Surrogate-model predictions

P2_13 PtAl(100) grown on P-3m1 Ti2O(10-10); ML-r2SCAN+rVV10; work of separation 3.91 J/m²
Fm-3m MgS(100) grown on Fd-3m La2Hf2O7(110); ML-r2SCAN+rVV10; work of separation 0.94 J/m²
R-3m PtCoO2(0001) grown on R-3m Y2C(10-14); ML-r2SCAN+rVV10; work of separation 4.85 J/m²
Fm-3m TaC(100) on Fm-3m LiCl(100); ML-r2SCAN+rVV10 (remark: this method failed a lab check: work of separation); work of separation 0.38 J/m²
Cu(001) on top of LaAlO3(10−10); ML-r2SCAN+rVV10 (remark: this method failed a lab check: a work of adhesion's change between two substrates); work of separation 1.01 J/m²
Ce(001) on Ca-ended CaZrO3(010) (orthorhombic perovskite structure); ML-r2SCAN+rVV10 (remark: this method failed a lab check: a work of adhesion's change between two substrates); work of separation 1.36 J/m²
Pnma PdGe(101) grown on I4_1/amd ScVO4(101); ML-r2SCAN+rVV10 (remark: this method failed a lab check: work of separation); work of separation 0.74 J/m²
P2_1/c Ba2TiO4(10-1) grown on P2_13 FeSi(110); ML-r2SCAN+rVV10; work of separation 1.47 J/m²
Ta(110) on top of LaGaO3(010); ML-r2SCAN+rVV10 (remark: this method failed a lab check: a work of adhesion's change between two substrates); work of separation 3.54 J/m²
P2_1/c MoO2(10-1) grown on Pbcn MgNb2O6(100); ML-r2SCAN+rVV10 (remark: this method failed a lab check: work of separation); work of separation 0.94 J/m²
P4/mmm FePt(101) grown on Pm-3n V3Ge(100); ML-r2SCAN+rVV10; work of separation 4.22 J/m²
P6_3/mmc Sr(0001) grown on Pm-3m TbZn(111); ML-r2SCAN+rVV10; work of separation 1.4 J/m²
P4/mmm CuAu(101) grown on Pmmn Cu3Al(100); ML-r2SCAN+rVV10; work of separation 3.01 J/m²
Fm-3m PtIn2(111) grown on I4/m Ga2Te5(100); ML-r2SCAN+rVV10 (remark: this method failed a lab check: work of separation); work of separation 0.62 J/m²
R-3m RbHoSe2(10-14) grown on F-43m CdS(110); ML-r2SCAN+rVV10; work of separation 0.62 J/m²
Pm-3m LuMg(100) grown on R-3m BaTiF6(10-10); ML-r2SCAN+rVV10 (remark: this method failed a lab check: work of separation); work of separation 1.73 J/m²
P6_3/mmc Sm(0001) grown on Pm-3m Cu3Au(110); ML-r2SCAN+rVV10; work of separation 3.17 J/m²
P6_3/mcm Ti5Si3(0001) grown on R-3m Y2C(0001); ML-r2SCAN+rVV10; work of separation 2.66 J/m²
Fm-3m Ir2P(111) grown on P6_3/mcm Zr5Al3C(10-11); ML-r2SCAN+rVV10; work of separation 4.03 J/m²
Pm-3m ThRh3(100) grown on P6/mmm NbB2(0001); ML-r2SCAN+rVV10; work of separation 5.85 J/m²
Cmcm Gd3NbO7(111) grown on R-3m CaCN2(11-20); ML-r2SCAN+rVV10; work of separation 1.72 J/m²
Pbam Ru5Si3(100) grown on I4_1/amd Mg2NF(100); ML-r2SCAN+rVV10 (remark: this method failed a lab check: work of separation); work of separation 2.29 J/m²
P6_3/mcm Hf5Al3N(0001) grown on P6/mmm NbB2(0001); ML-r2SCAN+rVV10; work of separation 4.93 J/m²
P-6m2 NbN(10-12) grown on Fm-3m GeTe(110); ML-r2SCAN+rVV10 (remark: this method failed a lab check: work of separation); work of separation 2.43 J/m²